{"compound": "Dy3CoGaSe7", "space_group": "#173", "method": "ML-r²SCAN", "largest phonon band gap [1/cm]": 29}
{"compound": "Cu5Se6S4F5", "space_group": "#20", "method": "ML-r2SCAN+rVV10", "largest phonon band gap [1/cm]": 62}
{"compound": "AgAuCdSTe4", "space_group": "P21", "method": "ML-r2SCAN+rVV10", "largest phonon band gap [1/cm]": 59}
{"compound": "YZrIrO6", "space_group": "#163", "method": "ML-r²SCAN", "largest phonon band gap [1/cm]": 48}